Machine-learning estimates, not calculations

formula & case & functional & pair binding energy ((B$_\text{W}$–Mg$_\text{W}$)$^{-1}$ formed from B$_\text{W}^{-1}$ + Mg$_\text{W}^{0}$, positive = bound) [eV] \\
\hline
2H-WSe$_{2}$ & B$_\text{W}$-Mg$_\text{W}$ & estimated HSE06 & 0.88 \\